ML estimates for possibly hypothetical materials:

Calculations on a-Al₀.₅₈Si₀.₂₃Sr₀.₁₄Ti₀.₀₅OxNy (N/(N+O) = 0.34) with ML-r²SCAN (remark: a learned potential made the glass) yield an estimated gap with tail states of 2.65 eV.
Calculations on a-Ge₂₀Ta₁₉Te₆₁ with an ML model of a learned potential yield a density of 5.51 g/cm³.
Calculations on the (101̄4) trigonal Sn₃PtSe₄S₄ surface in #164 with ML-r2SCAN+rVV10 yield a surface energy of 0.57 J/m².
Calculations on Pb3Be on amorphous SiO2 with ML-r²SCAN (remark: a learned potential made the glass; this method failed a lab check) yield an effective work function of 3.88 eV.
With ML-r2SCAN+rVV10, we obtain for cubic SnBa₆GeNF in #225 a formation energy of -1.22 eV per atom.
Calculations on triclinic C₂₀H₁₀NiN₁₂ in #2 with ML-r2SCAN+rVV10 yield a shear modulus of 6.7 GPa.
Calculations on MgNb2CuMoO10 in R3c with ML-r2SCAN+U yield an estimated band gap of 1.90 eV.
With ML-r²SCAN, we obtain for MgTl2O4 in I-4 a formation energy of -1.29 eV per atom.
With ML-GGA-PBEsol, we obtain for AlSb in P63/mmc a resistivity at 300 K of 29.5 μΩ cm.
With ML-r²SCAN, we obtain for tetragonal MoZrHf₂ in #123 an estimated band gap of 0.00 eV.
With ML-r²SCAN, we obtain for tetragonal CoHf₄Ge in #124 an estimated band gap of 0.00 eV.
With ML-r2SCAN+U, we obtain for triclinic Mo₂LaK₃O₉ in #1 a hole mass of 12.8 m_e.